| formula | symmetry | theory | mean electron effective mass [m_e] |
|---|---|---|---|
| Rb₃Na₂MgPb₃F₁₉ | P4/mmm, tetragonal | ML-r²SCAN | 0.97 |
| MgNAt | P4/nmm | ML-r2SCAN+rVV10 | 0.35 |
| (C4H4N2)(C6H2O4I2) | P-1 | ML-r2SCAN+rVV10 | 4.2 |
| Cs₆CaS₄ | P6₃mc, hexagonal | ML-r2SCAN+rVV10 | 0.44 |